Approximate values: calculated results with some random noise added.

The lowest energy found relative to the nearest-neighbour configuration for defects 3.85 Å apart in charge state 0 that approximate r2SCAN assigns to Zn on Al's site next to Zr on Al's site in α-Al2O3 (R-3c) is about 0.3 eV.
The CBO (HfS2 − Rb2PtS2) that approximate r2SCAN+rVV10 with HSE06 band edges assigns to HfS2(0001) grown on Rb2PtS2(011) is about -1.8 eV.
The entry for CaZn2As2(10-11) contacted by CuS2(100) (remark: this method failed a lab check: a barrier's change between two metals on one substrate) records the approximate r2SCAN+rVV10 with HSE06 band edges Schottky barrier height for holes as 0.0 eV.
The approximate dielectric-dependent hybrid + spin-orbit coupling data give the VBO (KTa0.25Sb0.75O3 − AgTa0.25Nb0.75O3) for the KTa0.25Sb0.75O3–AgTa0.25Nb0.75O3 heterointerface, coherently strained to (001)-oriented NdGaO3 as about -1.31 eV.
Modelling C on Ga's site next to C on N's site in wurtzite GaN (P63mc) with approximate HSE06, one finds that the binding energy (neutral pair from neutral constituents, isolated defects minus complex) is about 3.25 eV.
Applied to the B(Mg)–V(O) complex in magnesium oxide (MgO) (remark: B_Mg–v_O can rearrange into a lower defect), approximate HSE06 gives the Ec − ε(+2/+1) as 2.82 eV.
Within the approximate HSE06 approximation, the binding energy (neutral pair from neutral constituents, isolated defects minus complex) for Sn on C's site next to interstitial H in C (Fd-3m) takes the value about 0.1 eV.
Within the approximate HSE06 approximation, the energy of an interstitial in bulk Si0.5Ge0.5 relative to the main interface site for F as an interstitial at the interface of Si0.5Ge0.5 on Ge(001) (1.55×10¹⁴ per cm²) (remark: the alloy is an ordered stand-in) takes the value about 0.08 eV.
For a system consisting of Fe(110) on AlF3(11−20) (rhombohedral trifluoride structure), the approximate r2SCAN+rVV10 with HSE06 band edges Schottky barrier height for electrons is about 3.63 eV.
We report the approximate HSE06 binding energy (Li(Al)^{+1} + Y(Al)^{+1} → (Li(Al)–Y(Al))^{+2}, isolated defects minus complex) for the Li(Al)–Y(Al) complex in aluminum nitride (AlN) (remark: the host may rearrange around Li_Al–Y_Al(+2)) as about 0.86 eV.
Applied to phosphorus incorporated in the film on the silicon site surrounded by 6 titanium and 1 silicon atoms (site 13) in sample 8 of silicon contacted with amorphous Ti0.50Si0.50, approximate r2SCAN (VASP, relaxed) gives the electron barrier height shift as about 0.10 eV.
Evaluating the VBO (In0.0625Al0.625Ga0.3125P − Al0.5625Ga0.4375P) for the In0.0625Al0.625Ga0.3125P–Al0.5625Ga0.4375P heterointerface, coherently strained to (001)-oriented GaAs0.125P0.875 with approximate HSE06 + spin-orbit coupling gives -0.08 eV.
Approximate r2SCAN predicts the lowest energy found relative to the nearest-neighbour configuration for defects 3.85 Å apart in charge state +1 for the As(Si)–Ge(Si) complex in silicon (Si) to be -0.2 eV.
System: Sb2S3(100) grown on InP(100); functional: approximate r2SCAN+rVV10 with HSE06 band edges; VBO (Sb2S3 − InP): -0.5 eV.
Note that the approximate r2SCAN binding energy (Sc(Mg)^{+1} + Ti(Mg)^{+2} → (Sc(Mg)–Ti(Mg))^{+3}, isolated defects minus complex) for Sc on Mg's site next to Ti on Mg's site in MgO (Fm-3m) is -0.6 eV.
The approximate r2SCAN result for the interfacial segregation energy (Ge bulk reference) of substitutional Pb on Ge or Si sites at the Ge/Si(110) interface (1.59×10¹⁴ per cm²) is about 0.0 eV.
In approximate r2SCAN+rVV10 with HSE06 band edges, the Schottky barrier height for holes associated with Li3Sb(111) contacted by Hf(0001) (remark: this method failed a lab check: a barrier's change between two metals on one substrate) is 0.95 eV.
